Rough figures, taken from calculations and perturbed at random

Calculations on W on the Ag site paired with a Ag vacancy in Ag (Fm-3m) (fcc) with approximate r2SCAN (remark: The lowest form has the vacancy as far from the guest as the definition allows, so they may repel, and be kept together only by the definition) yield a long-range migration barrier (in all three dimensions) of 1.14 eV.

Calculations on S interstitial carrying total charge +2 in LaAlO3 (R-3c) (rhombohedral) with approximate r2SCAN yield a diffusion barrier (along [1 2 -1]) of 1.77 eV.

With approximate HSE06, we obtain for vacancy-assisted Hf on Al sites (with V_Al) carrying total charge -2 in Al2O3 (θ-phase) an energy barrier for diffusion (excluding formation) (along [0 1 0]) of 2.06 eV.

Calculations on He_int, q = 0 in GeO2 (P3121) (α-quartz) with approximate r2SCAN yield a diffusion barrier (along [0 0 1]) of 0.3 eV.

Calculations on Sn interstitial with charge +4 in 3C-SiC with approximate HSE06 yield a migration enthalpy (in all three dimensions) of 5.38 eV.

With approximate r2SCAN, we obtain for the -1 state of Br in interstitial configuration in Si3N4 (P63/m) (β-phase) a migration enthalpy (along [0 0 1]) of 0.07 eV.

With approximate HSE06, we obtain for substitutional S on the As sublattice diffusing with a As vacancy with charge -2 in GaAs (F-43m) (zinc-blende) a hopping barrier for long-range diffusion (in all three dimensions) of 2.83 eV.

With approximate r2SCAN, we obtain for Li on the Ca site paired with a Ca vacancy with charge -3 in CaF2 (fluorite-type) (remark: The guest and the vacancy have formal charges of one sign, so they may repel, and be kept together only by the definition) a migration barrier (in all three dimensions) of 1.57 eV.

Calculations on Au hopping via vacancies in NiSi2 (Fm-3m) (fluorite-type, on Ni's site, paired with a vacancy of Ni) with approximate r2SCAN (remark: In r2SCAN the search met a form with two or more host atoms on other elements' sites, 3.1 eV under the path's top) yield a migration enthalpy (in all three dimensions) of 3.15 eV.

Calculations on copper migration by the interstitial mechanism in HfO2 (Pca21) (polar orthorhombic, charge +1) with approximate HSE06 yield an energy barrier for diffusion (excluding formation) (along [0 0 1]) of 0.98 eV.

Calculations on H interstitial in charge state -1 in YOF (R-3m) (rhombohedral) with approximate HSE06 yield a migration barrier (in all three dimensions) of 1.35 eV.

Calculations on Ni_i, q = +1 in zinc-blende ZnSe (unpaired electrons: 1) with approximate r2SCAN (remark: The search reached its limit of time before it had tried every likely hop, so a lower path is likelier than usual) yield a diffusion barrier (in all three dimensions) of 0.36 eV.

Calculations on the interstitial Au atom carrying total charge -1 in Si2N2O (Cmc21) (orthorhombic) with approximate r2SCAN yield a migration enthalpy (along [0 0 1]) of 0.36 eV.

Calculations on migration of interstitial Ga in HfSiO4 (I41/amd) (zircon-type, charge +3) with approximate HSE06 yield an activation energy for migration (along [0 0 1]) of 0.15 eV.

Calculations on diffusing S interstitials, q = 0 in α-quartz SiO2 with approximate r2SCAN yield a migration barrier (along [0 0 1]) of 1.31 eV.

With approximate r2SCAN, we obtain for the interstitial He atom carrying total charge 0 in YF3 (orthorhombic) an activation energy for migration (along [0 1 0]) of 0.26 eV.

Calculations on Ni_Cd with a neighbouring V_Cd, q = -2 in CdTe (F-43m) (zinc-blende, unpaired electrons: 2) with approximate r2SCAN yield a migration enthalpy (in all three dimensions) of 1.46 eV.

With approximate r2SCAN, we obtain for mobile interstitial N, q = 0 in AlAs (F-43m) (zinc-blende, unpaired electrons: 1) a migration barrier (in all three dimensions) of 2.15 eV.